A fitted model's guesses for real and hypothetical materials.

crystal & symmetry & system & functional & remark & result \\
\hline
LiMnPO$_{4}$ & #9 & - & ML-r2SCAN+U & - & CBM effective mass 0.56 m0 \\
rubidium tantalum oxide (RbTaO$_{3}$) & #12 & (001)-oriented surface & ML-r2SCAN+rVV10 & - & ionization energy 4.45 eV \\
NaAlSiO4 & P63 & Al vacancy & ML-r2SCAN with HSE06 band edges & further charges may be stable & acceptor ionization energy (−/0) 2.30 eV \\
cubic PbTiO$_{3}$(100)/monoclinic HfTe$_{3}$(001) stack & - & - & ML-r2SCAN+rVV10 & this method failed a lab check & work of separation per unit area 0.43 J/m2 \\
monoclinic Ga$_{2}$O$_{3}$(100)/orthorhombic Zn$_{2}$PN$_{3}$(100) stack & - & - & ML-r2SCAN+rVV10 with HSE06 band edges & - & band offset VBM(Ga$_{2}$O$_{3}$) − VBM(Zn$_{2}$PN$_{3}$) -1.80 eV \\
amorphous Sb70Te30 & - & - & ML-r2SCAN with HSE06's shift & a learned potential made the glass; this method failed a lab check & estimated E$_{g}$ (Tauc) 0.28 eV \\
monolayer MoSe$_{2}$ on a ZrSiS electrode & - & - & ML-r2SCAN+rVV10 & - & energy per unit area to separate the interface into unrelaxed slabs 0.30 J/m2 \\
YAu8Sc7P16 & Pm & - & ML-r2SCANh & - & ε$_{inf}$ 14.5 \\
cubic MgAg(110)/rhombohedral CdCl$_{2}$(0001) interface & - & - & ML-r2SCAN+rVV10 with HSE06 band edges & this method failed a lab check & n-type barrier height 0.19 eV \\
rhombohedral Ba$_{2}$NF(0001)/trigonal La$_{2}$O$_{2}$S(0001) stack & - & - & ML-r2SCAN+rVV10 with HSE06 band edges & - & band offset VBM(Ba$_{2}$NF) − VBM(La$_{2}$O$_{2}$S) 2.17 eV \\
MgBiAs & I212121 & - & ML-HSE06 & - & estimated E$_{gap}$ 0.51 eV \\
Si$_{4}$H$_{12}$AgNSe$_{5}$ & #9 & silver vacancy migration, ion charge: 1, path: the easiest & ML-HSE06 on a learned potential's paths & - & activation energy for migration 0.39 eV \\
interface of Zn$_{0.25}$Cd$_{0.5}$Mg$_{0.25}$Se with CdSSe (Se content 31.25%), pseudomorphic on GaAs(001) & - & - & ML-HSE06+SOC & this method failed a lab check & band offset CBM(CdS$_{0.6875}$Se$_{0.3125}$) − CBM(Zn$_{0.25}$Cd$_{0.5}$Mg$_{0.25}$Se) -0.42 eV \\
potassium gallium aluminum bromide (KGaAl$_{2}$Br$_{8}$) & #148 & - & ML-r2SCAN+rVV10 & - & estimated E$_{gap}$ 4.17 eV \\
PtSb/Si(100) Schottky contact & - & - & ML-r2SCAN with HSE06 band edges & this method failed a lab check & n-type barrier height 0.71 eV \\
HfTiInSn2Po & C2/c & - & ML-r2SCAN+rVV10 & - & bulk elastic modulus 76 GPa \\
Ce(111) on a KBr(001) substrate & - & - & ML-r2SCAN+rVV10 with HSE06 band edges & - & n-type barrier height 1.08 eV \\
Hf & P63/mmc & dilute As solute & ML-r²SCAN & - & impurity solution energy relative to its pure element -0.75 eV \\
AgMg(110) on a corundum-type Ga$_{2}$O$_{3}$(01−12) substrate & - & - & ML-r2SCAN+rVV10 & this method failed a lab check & interface separation energy 1.76 J/m2 \\
Ti$_{4}$P$_{3}$/InP(100) Schottky contact & - & - & ML-r²SCAN & - & areal energy density of the interface 0.62 J/m2 \\
magnesium platinum molybdenum oxide (MgPtMoO$_{6}$) & #149 & (2-1-14)-oriented surface & ML-r²SCAN & - & ionization energy 6.92 eV \\
Rb$_{2}$Al$_{2}$As$_{2}$O$_{7}$ & #44 & - & ML-r²SCAN & - & total (electronic + ionic) dielectric constant 6.51 \\
Sc2Ga2Ge3S & R-3m & - & ML-r²SCAN & - & estimated E$_{gap}$ 0.00 eV \\
NiCo$_{3}$Sb$_{3}$S$_{5}$ & #146 & - & ML-r²SCAN & - & shear modulus G 74 GPa \\